Machine-learning estimates for materials that may not exist.

ML-DFT (r2SCAN) run on interface between crystalline Nb3MoC4 and HfSiO4 (remark: a learned potential made the glass; this method failed a lab check) finished: metal gate effective work function = 4.48 eV
ML-DFT (r2SCAN) run on interface between OsRh and HfO2 (remark: a learned potential made the glass; this method failed a lab check) finished: metal gate effective work function = 4.57 eV
ML-DFT (r2SCAN) run on interface between crystalline TaZrN2 and HfO2, interfacial oxygen 7 nm⁻² (remark: a learned potential made the glass; this method failed a lab check) finished: metal gate effective work function = 4.37 eV
ML-DFT (r2SCAN) run on interface between crystalline Cr3Be and HfSiO4 (remark: a learned potential made the glass; this method failed a lab check) finished: metal gate effective work function = 4.29 eV
ML-DFT (r2SCAN) run on interface between Au3Tl and SiO2 (remark: a learned potential made the glass; this method failed a lab check) finished: metal gate effective work function = 4.04 eV
ML-DFT (r2SCAN) run on crystalline PdRe on amorphous ZrO2 with 4.5 O/nm² between them (remark: a learned potential made the glass; this method failed a lab check) finished: metal gate effective work function = 4.95 eV
ML-DFT (r2SCAN) run on interface between Nb3Zn and Al2O3 (remark: a learned potential made the glass; this method failed a lab check) finished: metal gate effective work function = 3.91 eV
ML-DFT (r2SCAN) run on interface between crystalline RuTa and ZrO2, interfacial oxygen 7 nm⁻² (remark: a learned potential made the glass; this method failed a lab check) finished: metal gate effective work function = 4.29 eV
ML-DFT (r2SCAN) run on interface between crystalline HfTl and Al2O3 (remark: a learned potential made the glass; this method failed a lab check) finished: metal gate effective work function = 3.78 eV
ML-DFT (r2SCAN) run on interface between Ba3Zn and ZrO2 (remark: a learned potential made the glass; this method failed a lab check) finished: metal gate effective work function = 3.54 eV
ML-DFT (r2SCAN) run on interface between Pb3Ta and Al2O3, interfacial oxygen 4.5 nm⁻² (remark: a learned potential made the glass; this method failed a lab check) finished: metal gate effective work function = 4.57 eV
ML-DFT (r2SCAN) run on largely disordered MoTl on amorphous HfSiO4 (remark: a learned potential made the glass; this method failed a lab check) finished: metal gate effective work function = 4.14 eV
ML-DFT (r2SCAN) run on interface between crystalline W3ZrC4 and ZrO2 (remark: a learned potential made the glass; this method failed a lab check) finished: metal gate effective work function = 4.00 eV
ML-DFT (r2SCAN) run on BeAu on amorphous HfO2 (remark: a learned potential made the glass; this method failed a lab check) finished: metal gate effective work function = 3.75 eV
ML-DFT (r2SCAN) run on interface between TiV and ZrO2, interfacial oxygen 7 nm⁻² (remark: a learned potential made the glass; this method failed a lab check) finished: metal gate effective work function = 3.71 eV
ML-DFT (r2SCAN) run on interface between Rh3Lu and Al2O3 (remark: a learned potential made the glass; this method failed a lab check) finished: metal gate effective work function = 4.23 eV
ML-DFT (r2SCAN) run on interface between Pd3Si and ZrO2 (remark: a learned potential made the glass; this method failed a lab check) finished: metal gate effective work function = 4.47 eV
ML-DFT (r2SCAN) run on Sb3Ti on amorphous SiO2 (remark: a learned potential made the glass; this method failed a lab check) finished: metal gate effective work function = 4.36 eV
ML-DFT (r2SCAN) run on interface between crystalline Ir3Ta and HfO2 (remark: a learned potential made the glass; this method failed a lab check) finished: metal gate effective work function = 4.52 eV
ML-DFT (r2SCAN) run on crystalline Mo3Cd on amorphous HfO2 (remark: a learned potential made the glass; this method failed a lab check) finished: metal gate effective work function = 3.98 eV
ML-DFT (r2SCAN) run on crystalline Ni3Al on amorphous ZrO2 (remark: a learned potential made the glass; this method failed a lab check) finished: metal gate effective work function = 4.25 eV
ML-DFT (r2SCAN) run on interface between Zr3Mo and HfO2 (remark: a learned potential made the glass; this method failed a lab check) finished: metal gate effective work function = 3.52 eV
ML-DFT (r2SCAN) run on interface between HfPd and HfO2 (remark: a learned potential made the glass; this method failed a lab check) finished: metal gate effective work function = 3.59 eV
ML-DFT (r2SCAN) run on interface between Os3Sr and ZrO2, interfacial oxygen 2 nm⁻² (remark: a learned potential made the glass; this method failed a lab check) finished: metal gate effective work function = 3.60 eV